Task: estimate the ML model of a dielectric-dependent hybrid with spin–orbit coupling result for PbHf0.25Ti0.75O3/KTa0.75Nb0.25O3 on SrTiO3(001) (remark: this method failed a lab check).
Answer: valence-band edge of PbHf<sub>0.25</sub>Ti<sub>0.75</sub>O<sub>3</sub> above that of KTa<sub>0.75</sub>Nb<sub>0.25</sub>O<sub>3</sub> 1.21 eV

Q: What does an ML model of a dielectric-dependent hybrid with spin–orbit coupling give for an yttrium scandate/PbHf<sub>x</sub>Ti<sub>1−x</sub>O<sub>3</sub> (x = 0.5) heterostructure, (001) orientation, at the in-plane lattice constant of SrSnO<sub>3</sub> (remark: this method failed a lab check)?
A: The valence-band edge of YScO<sub>3</sub> above that of PbHf<sub>0.5</sub>Ti<sub>0.5</sub>O<sub>3</sub> is -0.90 eV.